At the ML-r²SCAN level, MnRuSi2 in I4/mmm, tetragonal shows a √⟨v_F²⟩ of 4.4 ×10⁵ m/s.
According to ML-r²SCAN, LaPdSi in Pnma, orthorhombic has a √⟨v_F²⟩ of 3.1 ×10⁵ m/s.
At the ML-r²SCAN level, Mo3Ga in Pm-3n, cubic shows a √⟨v_F²⟩ of 5.1 ×10⁵ m/s.
At the ML-r²SCAN level, LaRhV4 in Pmma, orthorhombic shows a √⟨v_F²⟩ of 2.3 ×10⁵ m/s.
At the ML-r²SCAN level, Y2Pd3PtCr4 in P1, triclinic shows a √⟨v_F²⟩ of 2.2 ×10⁵ m/s.
At the ML-r²SCAN level, Ru4In3Sn in I4/mmm shows a √⟨v_F²⟩ of 6.3 ×10⁵ m/s.
According to ML-r²SCAN, Y5Pd2Sb in I4/mcm has a √⟨v_F²⟩ of 2.2 ×10⁵ m/s.
According to ML-r²SCAN, TiRh36Sn23 in R3 has a √⟨v_F²⟩ of 2.3 ×10⁵ m/s.
At the ML-r²SCAN level, LaNbGe in P4/nmm shows a √⟨v_F²⟩ of 4.7 ×10⁵ m/s.
At the ML-r2SCAN+rVV10 level, Ti4SnGe51Se16 in P2, monoclinic shows a √⟨v_F²⟩ of 3.0 ×10⁵ m/s.
At the ML-r²SCAN level, Ag3CrTe2S2 in Cmm2, orthorhombic shows a √⟨v_F²⟩ of 2.5 ×10⁵ m/s.
At the ML-r²SCAN level, Dy2Ag3Al in Fmmm, orthorhombic shows a √⟨v_F²⟩ of 4.6 ×10⁵ m/s.
At the ML-r²SCAN level, Cu2Te2C11 in P3121, trigonal shows a √⟨v_F²⟩ of 3.7 ×10⁵ m/s.
According to ML-r²SCAN, FeNi6Ir2 in C2/m, monoclinic has a √⟨v_F²⟩ of 2.9 ×10⁵ m/s.
At the ML-r²SCAN level, Ca5Ge3F in I4/mcm shows a √⟨v_F²⟩ of 2.1 ×10⁵ m/s.
According to ML-r²SCAN, NiSn2O4Te in P4/mmm has a √⟨v_F²⟩ of 4.5 ×10⁵ m/s.
At the ML-r²SCAN level, Sr3In11Cu2Ge in Immm, orthorhombic shows a √⟨v_F²⟩ of 6.7 ×10⁵ m/s.
At the ML-r²SCAN level, Ga4MnAl in F-43m, cubic shows a √⟨v_F²⟩ of 5.1 ×10⁵ m/s.
According to ML-r²SCAN, Nb2V3W6 in C2/m has a √⟨v_F²⟩ of 5.4 ×10⁵ m/s.
According to ML-r²SCAN, ZrZnAs2 in P4/nmm, tetragonal has a √⟨v_F²⟩ of 6.9 ×10⁵ m/s.
At the ML-r²SCAN level, SrY5NiPd in P3m1, trigonal shows a √⟨v_F²⟩ of 2.1 ×10⁵ m/s.
At the ML-r²SCAN level, Pt3AlSn2 in I-4m2, tetragonal shows a √⟨v_F²⟩ of 9 ×10⁵ m/s.
At the ML-r²SCAN level, Ba2CuP2 in C2/m, monoclinic shows a √⟨v_F²⟩ of 2.4 ×10⁵ m/s.
According to ML-r²SCAN, Zr4Ga12Co3SnRu20 in P4/mmm, tetragonal has a √⟨v_F²⟩ of 3.2 ×10⁵ m/s.
According to ML-r²SCAN, La2Ta2O5S2 in I4/mmm has a √⟨v_F²⟩ of 4.4 ×10⁵ m/s.
At the ML-r²SCAN level, Ga7Co3Ge4 in P2/m shows a √⟨v_F²⟩ of 4.3 ×10⁵ m/s.
According to ML-r²SCAN, Ca15V5CoNi18Ir7 in I4mm has a √⟨v_F²⟩ of 2.0 ×10⁵ m/s.
According to ML-r²SCAN, Y6Sn2As3Se in C2/m, monoclinic has a √⟨v_F²⟩ of 4.9 ×10⁵ m/s.
According to ML-r2SCAN+rVV10, Y6AsSb2Se3 in C2/m has a √⟨v_F²⟩ of 6.4 ×10⁵ m/s.
According to ML-r²SCAN, Ti2V4In3N3 in C2/c has a √⟨v_F²⟩ of 1.9 ×10⁵ m/s.
At the ML-r²SCAN level, La4GaCo2Sn in Pmm2, orthorhombic shows a √⟨v_F²⟩ of 2.1 ×10⁵ m/s.
At the ML-r²SCAN level, Ni9InGe2 in P4/mmm shows a √⟨v_F²⟩ of 1.9 ×10⁵ m/s.